Surrogate-model predictions

We ran ML-estimated r2SCAN meta-GGA on migration of the As interstitial in α-quartz GeO2 (P3_121) (+1 charge state) and found that its migration barrier is 0.82 eV. We ran estimated HSE06 hybrid DFT on W migration by the interstitial mechanism in GaN (P63mc) (wurtzite, charge +1) and found that its migration barrier is 1.25 eV. When Sc migration by the interstitial mechanism in ZrO2 (P42/nmc) (tetragonal, charge +3) is calculated with ML-predicted r2SCAN meta-GGA, the migration barrier is 2.52 eV. When V_Ru-mediated O_Ru diffusion in hcp Ru (P6_3/mmc) is calculated with ML-r2SCAN meta-GGA, the migration barrier is 1.38 eV. We ran ML-r2SCAN meta-GGA on V_O-mediated Si_O diffusion in β-Ga2O3 (C2/m) (neutral) and found that its migration barrier is 2.88 eV. When I migration by the interstitial mechanism in GaAs (F-43m) (zinc-blende, charge -1) is calculated with ML-r2SCAN meta-GGA, the migration barrier is 0.94 eV. We ran ML-r2SCAN meta-GGA on V_O-mediated S_O diffusion in rutile SnO2 (P4_2/mnm) (neutral) and found that its migration barrier is 2.99 eV. When Bi migration by the interstitial mechanism in Al2O3 (C2/m) (θ-phase, charge +1) is calculated with surrogate HSE06 hybrid DFT, the migration barrier is 0.94 eV. When migration of the Ti interstitial in 3C-SiC (F-43m) (neutral) is calculated with ML-predicted r2SCAN meta-GGA, the migration barrier is 2.18 eV. When V_Zn-mediated Ge_Zn diffusion in wurtzite ZnO (P6_3mc) (neutral) is calculated with estimated r2SCAN meta-GGA, the migration barrier is 1.62 eV. We ran ML-r2SCAN meta-GGA on migration of the Hf interstitial in zinc-blende ZnTe (F-43m) (+4 charge state) and found that its migration barrier is 1.76 eV. When W migration by the vacancy mechanism in TiN (Fm-3m) (rock-salt, on N's site, paired with a vacancy of N) is calculated with surrogate r2SCAN meta-GGA, the migration barrier is 3.67 eV. When migration of the Hf interstitial in zinc-blende GaSb (F-43m) (+2 charge state) is calculated with ML-predicted HSE06 hybrid DFT, the migration barrier is 1.65 eV. We ran estimated r2SCAN meta-GGA on V_Ni-mediated Bi_Ni diffusion in orthorhombic NiSi (Pnma) and found that its migration barrier is 2.54 eV. We ran ML-predicted r2SCAN meta-GGA on V_Si-mediated Hf_Si diffusion in diamond-cubic Si (Fd-3m) (-2 charge state) and found that its migration barrier is 2.17 eV. We ran ML-r2SCAN meta-GGA on V_Si-mediated Se_Si diffusion in C54 TiSi2 (Fddd) and found that its migration barrier is 1.01 eV. When V_Nb-mediated H_Nb diffusion in bcc Nb (Im-3m) is calculated with ML-predicted r2SCAN meta-GGA, the migration barrier is 0.74 eV. When Ca migration by the interstitial mechanism in Cu2O (Pn-3m) (cuprite, charge +2) is calculated with ML-estimated HSE06 hybrid DFT, the migration barrier is 0.31 eV. We ran surrogate r2SCAN meta-GGA on migration of the Cr interstitial in zinc-blende ZnSe (F-43m) (+2 charge state) and found that its migration barrier is 0.75 eV. We ran ML-r2SCAN meta-GGA on P migration by the interstitial mechanism in WSe2 (P63/mmc) (bulk 2H, charge +1) and found that its migration barrier is 1.08 eV. When migration of the Br interstitial in zircon-type ZrSiO4 (I4_1/amd) (-1 charge state) is calculated with estimated r2SCAN meta-GGA, the migration barrier is 0.15 eV. When migration of the Sb interstitial in diamond-cubic Ge (Fd-3m) (+3 charge state) is calculated with ML-predicted r2SCAN meta-GGA, the migration barrier is 1.37 eV. When migration of the Si interstitial in diamond-cubic C (Fd-3m) (-1 charge state) is calculated with estimated HSE06 hybrid DFT, the migration barrier is 4.03 eV. When Ta migration by the interstitial mechanism in CdTe (F-43m) (zinc-blende, charge +2) is calculated with estimated r2SCAN meta-GGA, the migration barrier is 0.98 eV.